Compound; Space group; System; Theory; Remark; Result
Ca1 Cr2 Fe3; P6/mmm; -; ML-r²SCAN; -; dip reflectance 49.5 %
Pd2 Ru3 Sc3 Ta4; P-6m2; -; ML-r²SCAN; -; C_abs/V of a small sphere in water (400–700 nm) 12.0 μm²/μm³
O20 Pu3 Sc6 Zn3; P-1; -; ML-r2SCAN+U shifted to the HSE06 gap; -; refractive index at 589 nm 2.29
a-(Nb₂O₅)₀.₄₇₁(MgO)₀.₅₂₉; -; -; ML-r2SCAN+rVV10; a learned potential made the glass; mean cation coordination number 5.49
Ca1 Cs1 O6 P3; R3; -; ML-r²SCAN; -; largest phonon band gap 201 cm^-1
CaAlPdSn2; P4/nmm; -; ML-r²SCAN; -; ρλ 21.4 ×10⁻¹⁶ Ω m²
tetragonal CoGa₃(100) deposited on cubic TbHg(111); -; -; ML-r2SCAN+rVV10; -; work function difference (film minus the substrate) 1.29 eV
Ag1 Bi3 Ca2 Ni4; P-4m2; -; ML-r²SCAN; -; Fermi-level density of states 0.571 per eV per atom
Ga1 Ge1; Imm2; -; ML-r²SCAN; -; dip reflectance 45.1 %
Fe3 Hf2 Ir1; P6₃/mmc; -; ML-r²SCAN; -; ρλ 19.7 ×10⁻¹⁶ Ω m²
Hf1 Ni3; P4₂/n; -; ML-r²SCAN; -; Debye temperature from the first moment of the phonon density of states 347 K
C40 TiSi₂; -; neutral vacant Ti site, Ti-rich growth conditions; ML-r²SCAN; -; unrelaxed defect formation energy 4.28 eV
Ca7 Ir2 Mg19 Sc4 Zr2; P3m1; -; ML-r²SCAN; -; absorptance averaged over the solar spectrum in the opaque limit 31.9 %
B1 Sb1 Si2; I-42d; at T = 300 K; ML-r2SCAN+rVV10; -; lattice thermal conductivity κ_L for 100 nm grains 16.0 W/m-K
Suzuki-type Na₆MnCl₈; -; -; ML-r2SCAN+U+rVV10 shifted to the HSE06 gap; -; ideal solar cell efficiency for a 0.5 μm thick absorber with direct absorption only 0.0 %
I-42m Cu2HgGeS4(001) on Pm-3m KZnF3(100); -; -; ML-r2SCAN+rVV10 with HSE06 band edges; -; conduction band offset (film relative to the substrate) -2.97 eV